# Surrogate-model predictions for possibly hypothetical materials (not simulated directly)

Crystal  Theory  Remark  Result
SrHfO3/LaGa0.25Sc0.75O3 on AgNbO3(001)  an ML model of a dielectric-dependent hybrid + spin-orbit coupling  this method failed a lab check  conduction band step from SrHfO3 to LaGa0.25Sc0.75O3 0.60 eV
YScO3/BaTiO3 heterostructure on BiScO3(001)  an ML model of a dielectric-dependent hybrid + spin-orbit coupling  this method failed a lab check  conduction band step from YScO3 to BaTiO3 -3.07 eV
KTaO3/LaScO3 heterostructure on Na0.5Ag0.5SbO3(001)  an ML model of a dielectric-dependent hybrid + spin-orbit coupling  this method failed a lab check  conduction band step from KTaO3 to LaScO3 2.70 eV
PbZr0.25Ti0.75O3/Na0.5Ag0.5TaO3 on NdScO3(001)  an ML model of a dielectric-dependent hybrid + spin-orbit coupling  this method failed a lab check  conduction band step from PbZr0.25Ti0.75O3 to Na0.5Ag0.5TaO3 0.46 eV
Sr0.5Ca0.5SnO3/YScO3 on SrTiO3(001)  an ML model of a dielectric-dependent hybrid + spin-orbit coupling  this method failed a lab check  conduction band step from Sr0.5Ca0.5SnO3 to YScO3 2.71 eV
SrTiO3/Ca0.5Pb0.5Hf0.25Ge0.75O3 heterostructure on NaTa0.5Sb0.5O3(001)  an ML model of a dielectric-dependent hybrid + spin-orbit coupling  this method failed a lab check  conduction band step from SrTiO3 to Ca0.5Pb0.5Hf0.25Ge0.75O3 0.99 eV
La0.5Y0.5Al0.5In0.5O3/Ba0.5Sr0.5TiO3 heterostructure on AgNbO3(001)  an ML model of a dielectric-dependent hybrid + spin-orbit coupling  this method failed a lab check  conduction band step from La0.5Y0.5Al0.5In0.5O3 to Ba0.5Sr0.5TiO3 -2.62 eV
SrZr0.25Hf0.75O3/Ba0.5Sr0.5Hf0.25Ti0.75O3 on LaAl0.25Sc0.75O3(001)  an ML model of a dielectric-dependent hybrid + spin-orbit coupling  this method failed a lab check  conduction band step from SrZr0.25Hf0.75O3 to Ba0.5Sr0.5Hf0.25Ti0.75O3 -2.07 eV
Ba0.5Ca0.5GeO3/YInO3 heterostructure on SrSnO3(001)  an ML model of a dielectric-dependent hybrid + spin-orbit coupling  this method failed a lab check  conduction band step from Ba0.5Ca0.5GeO3 to YInO3 2.90 eV
Y0.5Bi0.5LuO3/Ba0.5Pb0.5Hf0.75Ge0.25O3 on LaAl0.25Sc0.75O3(001)  an ML model of a dielectric-dependent hybrid + spin-orbit coupling  this method failed a lab check  conduction band step from Y0.5Bi0.5LuO3 to Ba0.5Pb0.5Hf0.75Ge0.25O3 -0.66 eV
β-In0.25Ga1.75O3/β-In0.5Sc1.5O3 on β-Al0.5Ga1.5O3(−201)  an ML model of a dielectric-dependent hybrid + spin-orbit coupling  this method failed a lab check  conduction band step from β-In0.25Ga1.75O3 to β-In0.5Sc1.5O3 1.36 eV
SrHf0.5Ti0.5O3/PbSn0.75Ti0.25O3 on La0.5Y0.5Ga0.25Sc0.75O3(001)  an ML model of a dielectric-dependent hybrid + spin-orbit coupling  this method failed a lab check  conduction band step from SrHf0.5Ti0.5O3 to PbSn0.75Ti0.25O3 -0.51 eV
CaSnO3/Sr0.5Ca0.5Sn0.25Ti0.75O3 on LaGaO3(001)  an ML model of a dielectric-dependent hybrid + spin-orbit coupling  this method failed a lab check  conduction band step from CaSnO3 to Sr0.5Ca0.5Sn0.25Ti0.75O3 -0.52 eV
β-In0.25Ga1.75O3/β-Al1.25Ga0.75O3 on β-Al0.5Ga1.5O3(−201)  an ML model of a dielectric-dependent hybrid + spin-orbit coupling  this method failed a lab check  conduction band step from β-In0.25Ga1.75O3 to β-Al1.25Ga0.75O3 1.14 eV
SrZr0.75Ti0.25O3/Ba0.5Pb0.5HfO3 on GdScO3(001)  an ML model of a dielectric-dependent hybrid + spin-orbit coupling  this method failed a lab check  conduction band step from SrZr0.75Ti0.25O3 to Ba0.5Pb0.5HfO3 -0.06 eV
La0.5Bi0.5Ga0.5In0.5O3/AgTa0.25Nb0.75O3 on Ba0.5Pb0.5TiO3(001)  an ML model of a dielectric-dependent hybrid + spin-orbit coupling  this method failed a lab check  conduction band step from La0.5Bi0.5Ga0.5In0.5O3 to AgTa0.25Nb0.75O3 -1.54 eV
CaHf0.25Ti0.75O3/K0.5Ag0.5NbO3 heterostructure on SrTiO3(001)  an ML model of a dielectric-dependent hybrid + spin-orbit coupling  this method failed a lab check  conduction band step from CaHf0.25Ti0.75O3 to K0.5Ag0.5NbO3 -0.89 eV
CaHfO3/Ba0.5Sr0.5Hf0.5Ge0.5O3 heterostructure on Ba0.5Ca0.5Sn0.75Ti0.25O3(001)  an ML model of a dielectric-dependent hybrid + spin-orbit coupling  this method failed a lab check  conduction band step from CaHfO3 to Ba0.5Sr0.5Hf0.5Ge0.5O3 0.04 eV
SrHf0.5Ti0.5O3/SrSnO3 on Sr0.5Pb0.5ZrO3(001)  an ML model of a dielectric-dependent hybrid + spin-orbit coupling  this method failed a lab check  conduction band step from SrHf0.5Ti0.5O3 to SrSnO3 -1.00 eV
LaSc0.5In0.5O3/BaTiO3 on BiScO3(001)  an ML model of a dielectric-dependent hybrid + spin-orbit coupling  this method failed a lab check  conduction band step from LaSc0.5In0.5O3 to BaTiO3 -3.08 eV
K0.5Ag0.5NbO3/PbSnO3 heterostructure on La0.5Bi0.5AlO3(001)  an ML model of a dielectric-dependent hybrid + spin-orbit coupling  this method failed a lab check  conduction band step from K0.5Ag0.5NbO3 to PbSnO3 0.80 eV
PbHf0.25Ti0.75O3/PbSn0.25Ti0.75O3 on KTaO3(001)  an ML model of a dielectric-dependent hybrid + spin-orbit coupling  this method failed a lab check  conduction band step from PbHf0.25Ti0.75O3 to PbSn0.25Ti0.75O3 0.03 eV
NaSbO3/SrZrO3 heterostructure on BiInO3(001)  an ML model of a dielectric-dependent hybrid + spin-orbit coupling  this method failed a lab check  conduction band step from NaSbO3 to SrZrO3 3.28 eV
La0.5Bi0.5InO3/LaAl0.5Sc0.5O3 heterostructure on KTaO3(001)  an ML model of a dielectric-dependent hybrid + spin-orbit coupling  this method failed a lab check  conduction band step from La0.5Bi0.5InO3 to LaAl0.5Sc0.5O3 1.41 eV